ML-r2SCAN+rVV10 predicts that Ga (010)/rock salt-structured VC (110) (remark: this method failed a lab check) has a work of separation of 3.1 J/m².
ML-r2SCAN+rVV10 predicts that Re (0001)/thortveitite-structured Y2Si2O7 (111) (remark: this method failed a lab check) has a work of separation of 1.2 J/m².
ML-r2SCAN+rVV10 gives Be (0001)/B-ended aluminium diboride-structured TiB2 (0001) (remark: this method failed a lab check) a work of separation of 3.9 J/m².
ML-r2SCAN+rVV10 gives Bi (0001)/orthorhombic perovskite-structured CaTiO3 (100) (remark: this method failed a lab check) a work of separation of 0.4 J/m².
ML-r2SCAN+rVV10 predicts that CoAl (110)/V-ended A15-structured V3Si (111) (remark: this method failed a lab check) has a work of separation of 3.8 J/m².
ML-r2SCAN+rVV10 predicts that Bi (0001)/lithiophosphate-structured Li3PO4 (110) (remark: this method failed a lab check) has a work of separation of 0.2 J/m².
ML-r2SCAN+rVV10 predicts that Pb (001)/Mn5Si3-structured Ti5Si3 (10−10) (remark: this method failed a lab check) has a work of separation of 1.5 J/m².
ML-r2SCAN+rVV10 predicts that CuPd(110) on Bi2O3(010) (bismite structure) (remark: this method failed a lab check) has a work of separation of 1.0 J/m².